Compound, Symmetry, System, Functional, Result
AlReSbAsO9, No. 187, -, ML-DD-RSH-CAM, estimated band gap 4.7 eV
PrCo3Ga2, P6/mmm, -, ML-r2SCAN, bulk modulus B 114 GPa
P63mc CuI(10-10) on P63/m Si3N4(10-10), -, -, ML-r²SCAN+rVV10 with HSE06 band edges, hole barrier from the film into the substrate 1.6 eV
ZnCuO2, Fd-3m, (100) surface, ML-r2SCAN, E_vac − E_VBM 4.9 eV
LaCu2Ga5, Immm, -, ML-r2SCAN, formation energy from the elements -0.4 eV/atom
TlCr2Ag5F24, No. 9, -, ML-r2SCAN, hole effective mass 9 m_e
PtAlNbO6, No. 60, -, ML-r2SCAN, estimated band gap 1.6 eV
Sc3Hf2Pb3, No. 193, (10-10) surface plane, ML-RPBE, N adsorption energy (RPBE) -2.7 eV